* amorphous Ge7Se38Sc55: ML-r2SCAN+rVV10 (remark: a learned potential made the glass) energy of formation -1.32 eV/atom
* amorphous Ge<sub>24</sub>Te<sub>18</sub>Se<sub>58</sub> (at.%): ML-r2SCAN+rVV10 (remark: a learned potential made the glass) energy of formation -0.12 eV/atom